Machine-learning estimates, not calculations

## InTe(110) grown on TaTe2(20-1)
ML-r2SCAN+rVV10 results
W_sep: 0.42 J/m2

## LaSe(100) grown on Ir(111)
ML-r2SCAN+rVV10 results
W_sep: 2.81 J/m2

## P63/mmc Os(10-11) on Fm-3m ScSb(100)
ML-r2SCAN+rVV10 results
W_sep: 2.9 J/m2

## Fdd2 Y3Ge5(001) on Pca21 CoAsS(010)
ML-r2SCAN+rVV10 results
remark: this method failed a lab check: work of separation
W_sep: 1.36 J/m2

## ZnSnAs2(100) grown on LaCuO2(01-12)
ML-r2SCAN+rVV10 results
W_sep: 0.84 J/m2

## V2AlC(0001) grown on MgB9N(0001)
ML-r2SCAN+rVV10 results
remark: this method failed a lab check: work of separation
W_sep: 4.83 J/m2

## SrAg5(0001) grown on TaN(10-10) (P-6m2)
ML-r2SCAN+rVV10 results
W_sep: 1.76 J/m2

## Li(110) grown on TbVO4(110)
ML-r2SCAN+rVV10 results
remark: this method failed a lab check: work of separation
W_sep: 1.69 J/m2

## NdGa2(0001) grown on YNi2(100)
ML-r2SCAN+rVV10 results
W_sep: 3.01 J/m2

## Bi2O2S(011) grown on SrS2(100)
ML-r2SCAN+rVV10 results
W_sep: 0.68 J/m2

## ZrB2(10-11) grown on NaBr(100)
ML-r2SCAN+rVV10 results
remark: this method failed a lab check: work of separation
W_sep: 0.55 J/m2

## P4/mmm TiAl(001) on Fm-3m Al(100)
ML-r2SCAN+rVV10 results
W_sep: 4.78 J/m2